According to ML-r2SCAN, tetragonal ferrous oxide (101) (I4/mmm) has an IP of 3.6 eV. At the ML-r2SCAN level, hexagonal Ag1 F9 Te2 (P6322) shows a shear modulus of 8 GPa. At the ML-r2SCAN level, ThCu2Ge2 (C2/m) shows a ΔHf of -0.5 eV atom⁻¹. According to ML-HSE06 + spin-orbit coupling, the Ga0.25In0.75As/Hg0.0625Zn0.25Cd0.6875S0.0625Se0.9375 heterojunction (substrate: InP(001)) (remark: this method failed a lab check) has an Ec(second layer) - Ec(first layer) of 0.2 eV. At the ML-r2SCAN+rVV10 level, monoclinic Ba2 Np1 Rb3 Se6 (C2/m) shows an effective mass of electrons of 5 mₑ. At the ML-r2SCAN+rVV10 level, amorphous Li52Al25Si23 oxide (remark: a learned potential made the glass) shows a formation energy of -2.8 eV atom⁻¹. At the ML-r2SCAN+rVV10 level, NiAl(110) on Pd2Si(10−11) (Fe2P structure) (remark: this method failed a lab check) shows an ideal work of separation of 2.7 J/m^2. According to ML-PBEsol + spin-orbit coupling, orthorhombic Ca1 In2 Pd1 (Cmcm) has a ρ(300 K) of 17 uOhm cm. At the ML-r2SCAN+U and HSE06 level, Sr2MnSi2O7 melilite shows a high-frequency dielectric constant of 2.8. At the ML-r2SCAN level, monoclinic Ni2 O8 Ti3 (110) (C2/m) (from the bulk band edges) shows an IP of 6.9 eV. At the ML-r2SCAN level, a TiGa3/GaP(100) Schottky contact shows an interfacial energy σ of 1.0 J/m^2. According to ML-r2SCAN+rVV10, the orthorhombic IrGe(001)/rhombohedral BaGeF6(01-12) interface (remark: this method failed a lab check) has an ideal work of separation of 0.4 J/m^2. At the ML-r2SCAN+rVV10 level, CdSnP14 (Pnma) (remark: without LO-TO splitting) shows a highest phonon wavenumber at q = 0 (without LO–TO splitting) of 477 cm⁻¹. At the ML model of a learned potential level, melt-quenched amorphous SiO2-MgO-Al2O3 (45.7 mol% MgO and 6.4 mol% Al2O3, balance SiO2) shows a ρ of 2.6 g/cc. According to ML-r2SCAN, amorphous N64Y36 oxide (remark: a learned potential made the glass) has a DC dielectric constant of 10. At the ML-r2SCAN level, MgH2 (P-31m) shows a shear modulus of 32 GPa. According to ML-HSE06 with spin-orbit coupling, triclinic Cr1 F1 Na1 O3 (P1) has a predicted energy gap of 4.2 eV. According to ML-HSE06, TlRbTb2O4 (P-6m2) (remark: 4f levels left out) has a predicted energy gap of 3.4 eV. According to ML-r2SCAN+rVV10 on a learned potential's paths, Ra vacancy (Va_Ra) diffusion in tetragonal Bi2 O1 Ra2 Sr2 (I4/mmm) (ion charge: 2, path: the easiest) has a migration barrier of 1.1 eV. According to ML-r2SCAN+rVV10, a dilute Cu solute in Sb (R-3m) has a heat of solution ΔH_sol from the pure element of 1.1 eV. According to ML-r2SCAN, MoBe2 (P63/mmc) (remark: without LO-TO splitting) has a highest phonon wavenumber at q = 0 (without LO–TO splitting) of 717 cm⁻¹. According to ML-r2SCAN with hybrid band edges, Zr0.9Ti0.1O1.22N0.52 on top of WS2 monolayer (remark: a learned potential made the glass; this method failed a lab check) has a conduction band offset (CBO, barrier for electrons) of 0.9 eV. According to ML-r2SCAN with HSE06 band edges, a Pd/Si(100) Schottky contact, with Ir segregated at the interface (remark: this method failed a lab check) has a Schottky barrier height for electrons of 0.6 eV. At the ML-r2SCAN on a learned potential's paths level, B vacancy (Va_B) diffusion in hexagonal B2 Be1 Fe1 (P-6m2) (path: the easiest) shows a migration barrier of 0.8 eV.